Surrogate-model predictions

ML-estimated r2SCAN+rVV10 predicts that face-centered cubic Au (111)/tetragonal Ta₂Ni (101) has a work of interfacial separation of 4.01 J/m2.

ML-estimated r2SCAN+rVV10 gives Cd (0001) deposited on W-terminated W₂B (001) (remark: this method has passed no lab check, and failed one on pairs that react) a work of separation (WoS) of 2.62 J/m2.

ML-estimated r2SCAN+rVV10 predicts that P6/mmm TaB2(0001) on P6/mmm CoSn(20-21) has a work of interfacial separation of 4.04 J/m2.

ML-estimated r2SCAN+rVV10 gives antifluorite Ir₂P (100)/tetragonal ZrS (001) a work of interfacial separation of 2.76 J/m2.

ML-estimated r2SCAN+rVV10 gives orthorhombic CuSbS₂ (100)/cubic LiCl (100) a work of interfacial separation of 0.27 J/m2.

ML-estimated r2SCAN+rVV10 gives cubic TiW (100) [bcc (100)]/rhombohedral Zr₃O (112̄3) a work of interfacial separation of 3.97 J/m2.

ML-estimated r2SCAN+rVV10 gives orthorhombic Ni₃B (001)/monoclinic TiO (201) a work of interfacial separation of 3.41 J/m2.

ML-estimated r2SCAN+rVV10 predicts that R-3m TlBiS2(0001) on I4/mmm Bi2O2Te(112) has a work of interfacial separation of 0.38 J/m2.

ML-estimated r2SCAN+rVV10 predicts that tetragonal Ta₃B₂ (100)/rhombohedral RbDyS₂ (101̄1) (remark: this method failed a lab check: work of separation) has a work of interfacial separation of 1.73 J/m2.

ML-estimated r2SCAN+rVV10 predicts that rhombohedral HgIn (112̄0)/tetragonal Ta₂Ni (110) has a work of interfacial separation of 2.92 J/m2.

ML-estimated r2SCAN+rVV10 predicts that Pm-3m NbO(100) on Fm-3m Fe3Al(111) has a work of interfacial separation of 3.82 J/m2.

ML-estimated r2SCAN+rVV10 predicts that α-Ti₂Se (100)/cubic Laves phase MgCu₂ (110) has a work of interfacial separation of 2.88 J/m2.